ZnSc2Se4 (Pnma), bismuth atom occupying a selenium lattice site (Bi_Se), optimal growth conditions for forming the defect / ML-r2SCAN+rVV10 with HSE06 band edges (remark: further charges may be stable) / formation energy with Fermi level in mid gap: 1.81 eV
Be2SnO4 (P-1), hydrogen at an interstitial site (H_i) / an ML model of the study of a defect (r2SCAN, against HSE06's band edges) (remark: further charges may be stable) / defect's formation energy in mid-gap, under the growth that favours it: 0.34 eV
SiSeS (Cmmm), oxygen atom occupying a selenium lattice site (O_Se), optimal growth conditions for forming the defect / ML-r2SCAN+rVV10 with HSE06 band edges (remark: further charges may be stable) / formation energy with Fermi level in mid gap: 1.02 eV
RbK(OH)Cl (P2_1/m), magnesium at an interstitial site (Mg_i) / an ML model of the study of a defect (r2SCAN, against HSE06's band edges) (remark: further charges may be stable) / defect's formation energy in mid-gap, under the growth that favours it: 2.21 eV
yttrium indium oxide (YInO3) (I222), gadolinium atom occupying an yttrium lattice site (Gd_Y), optimal growth conditions for forming the defect / ML-r2SCAN with HSE06 band edges (remark: further charges may be stable) / formation energy with Fermi level in mid gap: -0.20 eV
BaCdO2 (Cm), barium self-interstitial (Ba_i), optimal growth conditions for forming the defect / ML-r2SCAN with HSE06 band edges (remark: further charges may be stable) / formation energy with Fermi level in mid gap: 2.12 eV
Na3PaS4 (Cmmm), S vacancy, in the growth that favours it most / ML-r2SCAN+rVV10 with HSE06 band edges (remark: further charges may be stable) / formation energy with Fermi level in mid gap: 0.57 eV
CaSnO3 (Pnma), Sb on O's site, in the growth that favours it most / ML-r2SCAN with HSE06 band edges (remark: further charges may be stable) / formation energy with Fermi level in mid gap: 4.47 eV